Machine-learning estimates, not calculations

* cubic LaMg2 (111) on top of rhombohedral MgPSe3 (0001): ML-r2SCAN+rVV10 (remark: this method failed a lab check: work of separation) separation work 2.33 J/m²
* NbO (110) with a Sb (0001) overlayer: ML-r2SCAN+rVV10 (remark: this method has passed no lab check, and failed one on pairs that react) ideal work of separation (W_sep) 1.8 J/m²
* L12 ThRh3 (100) on top of cubic SrHg (100): ML-r2SCAN+rVV10 separation work 3.21 J/m²
* orthorhombic RuGa2 (111) on top of cubic AlAs (110): ML-r2SCAN+rVV10 separation work 1.31 J/m²
* CaWO4 (112) with a Ba (110) overlayer: ML-r2SCAN+rVV10 (remark: this method failed a lab check: a work of adhesion's change between two substrates) ideal work of separation (W_sep) 0.91 J/m²
* F-43m BN(110) on P-3m1 La2O2S(0001): ML-r2SCAN+rVV10 separation work 1.66 J/m²
* hexagonal BaAg5 (10-10) on top of hcp Os (10-10): ML-r2SCAN+rVV10 separation work 2.59 J/m²
* orthorhombic TlF (001) on top of rhombohedral NiCl2 (0001): ML-r2SCAN+rVV10 separation work 0.29 J/m²